Surrogate-model predictions

Task: estimate the ML-predicted HSE06 result for Ca on Ge's site next to F on O's site in hexagonal GeO2 (remark: shallow levels aren't counted).
Answer: transition level above valence band (0/-1) 1.95 eV

Task: estimate the ML-estimated HSE06 result for an interstitial C atom adjacent to Y at a site normally held by Si in silicon (remark: shallow levels aren't counted).
Answer: thermodynamic +2/+1 level above the valence band 0.02 eV